Source of all values: a machine-learned model estimating the named method's output, not calculations or measurements. Some random noise has been added.

For reference, the surrogate r2SCAN meta-GGA dopant segregation energy (positive if the dopant prefers the semiconductor interior to every interface site) for Nb on Si(100) with Bi on the Si sublattice at the interface (remark: an idealized interface) is -1.08 eV.
For a system consisting of the Be_Ge substitutional defect at the interface between NiSi2 (fluorite type) and Ge(100) (remark: an idealized interface), the surrogate r2SCAN meta-GGA best-site segregation energy is -1.45 eV.
For the Al-on-Ge substitution at the interface of Ge(110) with an overlayer of Re (remark: an idealized interface), we find the surrogate r2SCAN meta-GGA best-site segregation energy to be -1.0 eV.
Next is a substitutional In atom at the junction of TiAl2 and Si(100) (remark: an idealized interface), where surrogate r2SCAN meta-GGA puts the interfacial dopant segregation energy at -1.1 eV.
The entry for the Pt_i defect placed at the LaRh2 (relaxed from COD 1539384)-on-Ge(110) interface (remark: an idealized interface) records the surrogate r2SCAN meta-GGA bulk-to-interface segregation energy as -2.65 eV.
For As on a host lattice site at the boundary between Ge(110) and a film of Yb (remark: an idealized interface), the surrogate r2SCAN meta-GGA minimum segregation energy (interface minus semiconductor interior, at the most favourable site) is -1.76 eV.
The surrogate r2SCAN meta-GGA prediction for the segregation energy (best interface site versus semiconductor bulk, negative values favour pile-up) of the SiO2/Ge(100) heterointerface hosting In on a host lattice site (remark: an idealized interface; a learned potential made the glass) is -0.9 eV.
If you need the interfacial dopant segregation energy for C at a site normally held by Si at the boundary between Si(100) and a film of CaAl2 (remark: an idealized interface), surrogate r2SCAN meta-GGA gives 0.0 eV.
